Estimated by a model fitted to DFT

{"formula": "FeB-type TiB(001) with a tetragonal Cr5B3(112) overlayer", "xc": "surrogate r2SCAN+rVV10", "work per unit area to separate the interface into two free surfaces [J/m^2]": 5.53}
{"formula": "orthorhombic perovskite NdScO3(101) with a trigonal Co2AlSi2(01-11) overlayer", "xc": "surrogate r2SCAN+rVV10", "remark": "this method failed a lab check: work of separation", "work per unit area to separate the interface into two free surfaces [J/m^2]": 1.58}
{"formula": "monazite-structured LaPO4(001)–Au(001) interface", "xc": "surrogate r2SCAN+rVV10", "remark": "this method failed a lab check: a work of adhesion's change between two substrates", "reversible work per unit area to separate the interface into two free surfaces [J/m^2]": 0.67}
{"formula": "body-centered cubic W(110) with a tetragonal Ta2Si(211) overlayer", "xc": "surrogate r2SCAN+rVV10", "work per unit area to separate the interface into two free surfaces [J/m^2]": 5.76}
{"formula": "rhombohedral RbTmO2(10-14) with a rhombohedral PdCoO2(01-12) overlayer", "xc": "surrogate r2SCAN+rVV10", "remark": "this method failed a lab check: work of separation", "work per unit area to separate the interface into two free surfaces [J/m^2]": 1.07}
{"formula": "P63/mmc MoS2(0001) on R-3m CsICl2(01-12)", "xc": "surrogate r2SCAN+rVV10", "work per unit area to separate the interface into two free surfaces [J/m^2]": 0.21}
{"formula": "Ibam Na3AgO2(001) on F-43m ZnS(100)", "xc": "surrogate r2SCAN+rVV10", "work per unit area to separate the interface into two free surfaces [J/m^2]": 1.1}
{"formula": "fcc Cu(110) with a tetragonal YSi2(101) overlayer", "xc": "surrogate r2SCAN+rVV10", "work per unit area to separate the interface into two free surfaces [J/m^2]": 2.8}
{"formula": "body-centered cubic K(110) with a hexagonal AlB2(0001) overlayer", "xc": "surrogate r2SCAN+rVV10", "work per unit area to separate the interface into two free surfaces [J/m^2]": 1.32}
{"formula": "trigonal Ti2O(0001) with a ζ-Fe2N-type W2C(010) overlayer", "xc": "surrogate r2SCAN+rVV10", "work per unit area to separate the interface into two free surfaces [J/m^2]": 5.49}
{"formula": "γ-Sr2GeSe4(100) with a tetragonal Cu2ZnGeS4(110) overlayer", "xc": "surrogate r2SCAN+rVV10", "work per unit area to separate the interface into two free surfaces [J/m^2]": 0.9}
{"formula": "rhombohedral RbLuSe2(0001) with a CrB-type NiB(110) overlayer", "xc": "surrogate r2SCAN+rVV10", "remark": "this method failed a lab check: work of separation", "work per unit area to separate the interface into two free surfaces [J/m^2]": 0.52}